Estimated by a model fitted to DFT

compound & symmetry & case & functional & remark & result \\
\hline
4H-carborundum & P6$_3$mc & complex of a titanium-for-silicon substitution and a platinum-for-carbon substitution (Ti$_{\mathrm{Si}}$–Pt$_{\mathrm{C}}$) & ML-estimated HSE06 hybrid DFT & shallow levels aren't counted & transition level above valence band (+1/0) 1.5 eV \\
α-aluminum(III) oxide & - & complex of a sodium interstitial defect and a zirconium-for-aluminum substitution (Na$_{\mathrm{i}}$–Zr$_{\mathrm{Al}}$) & estimated HSE06 hybrid DFT & - & binding energy (positive if they attract) (Zr_Al(-1) + Na_i(+1) → Zr_Al–Na_i(0)) 1.26 eV \\
gallium mononitride (GaN) & - & complex of the gallium self-interstitial and a missing nitrogen atom (Ga$_{\mathrm{i}}$–V$_{\mathrm{N}}$) & ML-predicted HSE06 hybrid DFT & shallow levels aren't counted & transition level above valence band (0/-1) 3.17 eV \\
o-hafnium(IV) oxide & Pca2$_1$ & complex of an yttrium-for-hafnium substitution and a boron-for-hafnium substitution (Y$_{\mathrm{Hf}}$–B$_{\mathrm{Hf}}$) & ML-HSE06 hybrid DFT & - & binding energy (positive if they attract) (between neutral defects) 1.33 eV \\